Machine-learning estimates, not calculations

| crystal | functional | remark | work of separation [J/m2] |
|---|---|---|---|
| cubic HoTl(100) grown on trigonal Ta₂N(0001) | surrogate r2SCAN+rVV10 | - | 3.74 |
| hexagonal YSi₂(10-10) grown on orthorhombic Cu₂GeTe₃(010) | surrogate r2SCAN+rVV10 | - | 0.87 |
| Cmcm NiB(010) on Pnma Ca2Ge(001) | surrogate r2SCAN+rVV10 | this method failed a lab check: work of separation | 1.77 |
| cubic Mo(100) grown on cubic Nb₃Sn(111) | surrogate r2SCAN+rVV10 | - | 4.71 |
| hexagonal NbSi₂(10-10) grown on cubic SrHg(100) | surrogate r2SCAN+rVV10 | - | 2.35 |
| NiAl(110) on HfC(110) (rock salt structure) | surrogate r2SCAN+rVV10 | this method has passed no lab check, and failed one on pairs that react | 3.69 |
| hexagonal Re(0001) grown on rhombohedral Zr₃O(0001) | surrogate r2SCAN+rVV10 | - | 5.03 |
| cubic CaTe(100) grown on tetragonal MgSb₂O₆(100) | surrogate r2SCAN+rVV10 | - | 1.12 |
| P63/mmc Re(0001) on Fm-3m Ni(100) | surrogate r2SCAN+rVV10 | - | 5.46 |
| P4/mmm TiAl(101) on Fd-3m CoCr2O4(111) | surrogate r2SCAN+rVV10 | this method failed a lab check: work of separation | 3.04 |
| orthorhombic Mo₂C(111) grown on orthorhombic Ag₂GeO₃(001) | surrogate r2SCAN+rVV10 | this method failed a lab check: work of separation | 3.1 |
| tetragonal MnPt(110) grown on hexagonal Nb₃Se₄(10-10) | surrogate r2SCAN+rVV10 | - | 1.69 |
| I4/mmm MoSi2(001) on P-3m1 HfSe2(0001) | surrogate r2SCAN+rVV10 | this method failed a lab check: work of separation | 0.62 |
| rhombohedral Mo₃Te₄(01-12) grown on tetragonal Ta₅Ge₃(110) | surrogate r2SCAN+rVV10 | - | 1.77 |
| Fe(110)/VN(001) (rock salt structure) | surrogate r2SCAN+rVV10 | this method has passed no lab check, and failed one on pairs that react | 3.23 |
| R-3m SmSI(0001) on F-43m GaAs(111)B | surrogate r2SCAN+rVV10 | - | 0.2 |